Approximate values from a learned model (not simulated directly):

ML-HSE06 run on CaSiO₃ (space group C2/c), chlorine dopant on an oxygen site (remark: further charges may be stable) finished: E(+/0) - E_VBM = 4.89 eV
ML-r²SCAN run on amorphous SiO2/HfO2 with an oxide layer of 50% Mo and 50% Zr (remark: a learned potential made the glass; this method failed a lab check; the HfO2 is largely crystalline) finished: ΔV_th = -0.177 V
ML-HSE06+SOC run on interface of Al₀.₈₇₅In₀.₁₂₅P with Ge₀.₅Si₀.₅ on Si(110) (remark: this method failed a lab check) finished: valence band lineup (In₀.₁₂₅Al₀.₈₇₅P measured from Si₀.₅Ge₀.₅) = -1.17 eV
ML-r2SCAN with HSE06 band edges run on CdMnS₂ (space group P4̄m2), sulfur-on-manganese antisite (remark: further charges may be stable) finished: E(0/−) - E_VBM = 1.78 eV
ML-r2SCAN+rVV10 run on a-In₀.₅₁Ti₀.₂₉Si₀.₂O₁.₇₄₅ (remark: a learned potential made the glass) finished: Young's modulus E = 102 GPa
ML-r2SCAN+rVV10 run on Ba8Pt3S (space group R-3m) finished: Drude plasma energy ħΩ_p = 1.99 eV
ML-r2SCAN with HSE06's shift run on a-Si₀.₈₃Al₀.₁₇OxNy (N/(N+O) = 0.18) (remark: a learned potential made the glass; this method failed a lab check) finished: estimated optical gap E_opt from Tauc extrapolation = 6.00 eV
ML-DD-r2SCANH with spin-orbit coupling run on Mg2NbN3 (space group R3c) finished: estimated electronic band gap = 2.72 eV
ML-RPBE run on LaMnFeO₅ (space group Pbam), (100)-oriented surface finished: RPBE-calculated adsorption energy E_ads for OH = 0.67 eV
ML-r2SCAN+rVV10 run on amorphous Sn65Zn19Ga16 oxide (remark: a learned potential made the glass) finished: Young's modulus E = 124 GPa
ML-r2SCAN+rVV10 with HSE06 band edges run on Au (110)–WSi₂N₄ monolayer interface (remark: this method failed a lab check) finished: Schottky barrier to the conduction band = 1.26 eV
ML-r²SCAN run on Cu₃Zn₄ (space group I4/mmm), neutral copper vacancy, Cu-rich finished: formation energy E_f = 0.52 eV
ML-r²SCAN run on Ca₂Au₃Co₄Al (space group P3m1) finished: K_0 = 91 GPa
ML-r²SCAN run on Rb₃PO₄ (space group Pnma), (210)-oriented surface finished: ionisation energy = 3.96 eV
ML-r²SCAN run on Al₂Co (space group I4/mcm), Co/Al site exchange, charge: 0 finished: energy required to interchange two atoms on nearby lattice sites = 1.83 eV
ML-r2SCAN, quasi-harmonic to first order run on Sc6Ge4PbTe (space group Cmcm) finished: mean linear thermal expansion coefficient at 300 K from r2SCAN = 13.2 10⁻⁶/K